Properties predicted by machine learning for real and hypothetical materials (not simulated directly)

When Mo3Ge on β-Ga2O3(-201) is calculated with ML-DFT-r2SCAN, the γ_int is 1.17 J/m². When a HfH2 contact to InGaP2(001) is calculated with ML-DFT-r2SCAN, the γ_int is 0.41 J/m².